Rough figures, taken from calculations and perturbed at random

With approximate r2SCAN, we obtain for the +2 state of Fe_int in CdTe (zinc-blende, unpaired electrons: 4) (remark: The search reached its limit of time before it had tried every likely hop, so a lower path is likelier than usual) an activation energy for migration (in all three dimensions) of 0.57 eV.
Calculations on Pd_Ag–V_Ag pair in Ag (fcc) with approximate r2SCAN yield a kinetic barrier to long-range diffusion (in all three dimensions) of 0.75 eV.
Calculations on sulfur hopping via vacancies in HfO2 in P21/c (monoclinic, on O's site, paired with a vacancy of O, charge +2) with approximate HSE06 yield a diffusion barrier (within the (1 0 0) plane) of 2.73 eV.
Calculations on the +1 state of Ga_i in CaF2 (fluorite-type) with approximate r2SCAN yield a migration enthalpy (in all three dimensions) of 1.73 eV.
Calculations on the W interstitial, q = +3 in GaN in P63mc (wurtzite, unpaired electrons: 1) with approximate r2SCAN yield a diffusion barrier (within the (0 0 1) plane) of 1.06 eV.
With approximate r2SCAN, we obtain for N migration by the interstitial mechanism in ZrO2 in P42/nmc (tetragonal, charge -3) (remark: With this defect the whole of the smaller supercell can distort from the tetragonal structure, and fall in r2SCAN by 1.6 eV; The lowest form's or the saddle's largest moves, in the smaller cell and then in HSE06, add up to over 0.8 Å, so HSE06's value is less sure) a migration barrier (in all three dimensions) of 1.24 eV.
With approximate r2SCAN, we obtain for Pd substituting Ta and migrating via a Ta vacancy in TaC (rock-salt) (remark: The lowest form has the vacancy as far from the guest as the definition allows, so they may repel, and be kept together only by the definition) a rate-limiting migration barrier (in all three dimensions) of 4.31 eV.
Calculations on Br in interstitial configuration carrying total charge -1 in GeO2 (α-quartz) with approximate r2SCAN yield a diffusion barrier (along [0 0 1]) of 0.23 eV.
With approximate r2SCAN, we obtain for W(i) [+6] in Sc2O3 (bixbyite) (remark: r2SCAN's barrier changed by -1.05 eV from the smaller supercell to the larger, so it may not be converged in the cell's size; In r2SCAN a form with the displaced host atom further from the guest, or the host further rearranged, lies up to 1.3 eV below the lowest compact form) a kinetic barrier to long-range diffusion (in all three dimensions) of 2.01 eV.
Calculations on the interstitial H atom in NiSi2 (fluorite-type) with approximate r2SCAN (remark: The final single points moved r2SCAN's barrier by +0.24 eV, so it depends on the k-points, or on which electronic state a run finds) yield a migration barrier (in all three dimensions) of 0.2 eV.
With approximate r2SCAN, we obtain for the 0 state of the Te_As–V_As complex in zinc-blende AlAs an energy barrier for diffusion (excluding formation) (in all three dimensions) of 2.66 eV.
With approximate HSE06, we obtain for B hopping via vacancies in InP in F-43m (zinc-blende, on In's site, paired with a vacancy of In, charge -3) a rate-limiting migration barrier (in all three dimensions) of 2.66 eV.